These calculated values have been blurred a little, so none is exact

approximate HSE predicts that a nearest-neighbor S_{C}–v_{C} pair in 4H-silicon carbide has a binding energy Eb for S_{C}^2+ + v_{C}^+ → (S_{C}-v_{C})^3+ (energy cost of separating the pair) of -0.31 eV.
approximate r²SCAN predicts that interstitial He (He_{i}) diffusion in monoclinic hafnium oxide (P21/c) (charge state 0) has a 2D migration barrier in the (1 0 0) plane of 1.85 eV.